The following values are all machine-learning estimates of the named functional's results, rather than calculations or measurements. Some random noise has been added.

The ML-predicted r²SCAN functional places the bulk-to-interface segregation energy for P occupying one Si site at the interface between PtSn2 (relaxed from COD 1539835) and Si(001) (remark: an idealized interface) at -0.7 eV.
In the ML-predicted r²SCAN description of a substitutional Te atom at the interface that Si(111) forms with CaGe2 (remark: an idealized interface), the segregation energy is -1.5 eV.
Q: What is the ML-predicted HSE pair binding energy (positive = bound) for neutral pair from neutral constituents for the (Al_i + Na_i) complex in B1 MgO? A: 1.3 eV.
ML-predicted r²SCAN puts the bulk-to-interface segregation energy for a substitutional Bi atom at the interface of YGe on Si(001) (remark: an idealized interface) at -1.2 eV.
At the ML-predicted r²SCAN level, the segregation energy (best interface site versus semiconductor bulk, negative values favour pile-up) for ZrSi on Si(110) with a single Bi atom replacing Si at the interface (remark: an idealized interface) is about -0.6 eV.
For the Ag(111)/baddeleyite-structured HfO2(001) boundary decorated with an amount of H equivalent to 0.95 ML (remark: this method failed a lab check: a work of adhesion's change between two substrates), the relaxed separation work (lower of the values for leaving the impurity on the film or on the substrate) at the ML-predicted r2SCAN+rVV10 level of theory is 0.6 J/m2.
